Estimated by a model fitted to DFT

half-Heusler NbFeSb(110) covered by α-Ti₂Se(010) | ML-r²SCAN+rVV10 (remark: this method failed a lab check: work of separation) | W_sep 2.59 J/m2
tetragonal Bi₂O₂Se(103) covered by trigonal Ge₂Sb₂Te₅(0001) | ML-r²SCAN+rVV10 | W_sep 0.37 J/m2
hexagonal YCuO₂(112̄0) covered by cubic SrF₂(110) | ML-r²SCAN+rVV10 | W_sep 0.96 J/m2
fcc Pb(100) covered by orthorhombic FeAl₆(100) | ML-r²SCAN+rVV10 | W_sep 1.15 J/m2
cubic LaH₂(111) covered by cubic Ca(110) | ML-r²SCAN+rVV10 | W_sep 0.81 J/m2
orthorhombic AlTaO₄(010) covered by hexagonal Hf₅Al₃N(101̄1) | ML-r²SCAN+rVV10 (remark: this method failed a lab check: work of separation) | W_sep 1.99 J/m2
I4/mmm Mn3Ga(001) on Fd-3m LiGa(111) | ML-r²SCAN+rVV10 | W_sep 1.94 J/m2
monoclinic MgV₂O₆(101̄) covered by cubic Tl₂PtCl₆(111) | ML-r²SCAN+rVV10 | W_sep 0.27 J/m2